Surrogate-model predictions

Ir(100) on K3P(0001) was studied in ML-r2SCAN+rVV10 (remark: this method failed a lab check: work of separation), where its separation work equals 1.01 J/m^2.
Within ML-r2SCAN+rVV10, P63/mmc C(0001) on R-3m PdCoO2(01-15) is found to have a separation work of 0.78 J/m^2.
Within ML-r2SCAN+rVV10, ScAl3(110) on Li2Te(111) (remark: this method failed a lab check: work of separation) is found to have a separation work of 0.71 J/m^2.
K(100) on Ir4Si5(001) was studied in ML-r2SCAN+rVV10, where its separation work equals 1.29 J/m^2.
Within ML-r2SCAN+rVV10, I41/amd Mg2NF(101) on R-3m RbDyO2(10-11) is found to have a separation work of 0.8 J/m^2.
Within ML-r2SCAN+rVV10, PrB6(111) on Ba2SnO4(001) (remark: this method failed a lab check: work of separation) is found to have a separation work of 0.75 J/m^2.
MgS(100) on ferroelectric orthorhombic HfO2(100) was studied in ML-r2SCAN+rVV10, where its separation work equals 1.66 J/m^2.
Within ML-r2SCAN+rVV10, a film of TiAl(101) on ReB2(11−20) (rhenium diboride structure) (remark: this method has passed no lab check, and failed one on pairs that react) is found to have an ideal work of separation (W_sep) of 4.85 J/m^2.
HfTe2(0001) on Nb2C(100) was studied in ML-r2SCAN+rVV10, where its separation work equals 1.66 J/m^2.
Within ML-r2SCAN+rVV10, ScGe(111) on CoGe2(201) is found to have a separation work of 2.06 J/m^2.
La(001) on TiB(101) (FeB structure) was studied in ML-r2SCAN+rVV10 (remark: this method has passed no lab check, and failed one on pairs that react), where its ideal work of separation (W_sep) equals 2.85 J/m^2.
TiW(110) [bcc (110)] on Cu(100) was studied in ML-r2SCAN+rVV10, where its separation work equals 4.23 J/m^2.